Machine-learning estimates, not calculations

Crystal & Space group & System & Functional & Migration barrier [eV] \\
\hline
monoclinic HfO$_{2}$ & P2$_{1}$/c, no. 14 & diffusion of interstitial B, q = -1 & ML-DFT-HSE06 & 1.89 \\